Surrogate-model predictions

Task: estimate the surrogate HSE06 result for the Re_Hf-H_i pair in monoclinic HfO2 (remark: shallow levels aren't counted).
Answer: E(-2/-3) − E_VBM 5.53 eV

Task: estimate the ML-HSE06 result for Sr occupying one Al site as a nearest neighbour of a single Ge atom replacing Al in wurtzite AlN (remark: shallow levels aren't counted).
Answer: E(0/-2) − E_VBM 5.11 eV

Task: estimate the ML-estimated HSE06 result for O at an interstitial site immediately neighbouring the Y_Zn substitutional defect in zinc-blende ZnTe.
Answer: complex binding energy with E_F at mid-gap 0.36 eV

Q: What does estimated r2SCAN give for Hf on the Ga site paired with a Ga vacancy carrying total charge -2 in GaP (F-43m) (zinc-blende)?
A: The migration energy is 2.12 eV.

Task: estimate the ML-HSE06 result for the B_C-Ge_C complex in 4H-SiC (P63mc).
Answer: Fermi-level-dependent binding energy at mid-gap 0.03 eV

Task: estimate the ML-predicted HSE06 result for substitutional silver on the boron sublattice next to substitutional carbon on the nitrogen sublattice in c-BN.
Answer: complex binding energy, Ag_B(+1) + C_N(0) → Ag_B–C_N(+1) 2.23 eV

Task: estimate the ML-predicted HSE06 result for B on Ga's site next to Cu on Ga's site in wurtzite GaN (P63mc) (remark: shallow levels aren't counted).
Answer: 0/-1 level relative to the VBM 0.76 eV

Q: What does estimated HSE06 give for the Si_O-V_O pair [0] in ZrO2 (P42/nmc) (tetragonal)?
A: The diffusion barrier is 2.35 eV.

Task: estimate the ML-estimated HSE06 result for K on Ge's site next to N on O's site in rutile GeO2 (P42/mnm).
Answer: reaction energy gain for K_Ge(+1) + N_O(+2) → K_Ge–N_O(+3) 4.11 eV

Q: What does surrogate HSE06 give for one Cd atom in place of a host Si atom as a nearest neighbour of S at a site normally held by Si in diamond cubic Si (Fd-3m)?
A: The energy lowering upon pairing, Cd_Si(-1) + S_Si(+2) → Cd_Si–S_Si(+1) is 2.12 eV.

Q: What does estimated HSE06 give for a complex of Hf at an Al site and substitutional Zr on the Al sublattice in θ-Al2O3 (C2/m)?
A: The charge-neutral pair binding energy is 1.22 eV.

Q: What does estimated HSE06 give for a nearest-neighbor pair of a Be_Zr substitution and a B_Hf substitution in Hf0.5Zr0.5O2 in hafnia's polar orthorhombic form, with Hf and Zr in alternate (001) planes (remark: shallow levels aren't counted)?
A: The thermodynamic +2/+1 level above the valence band is 0.74 eV.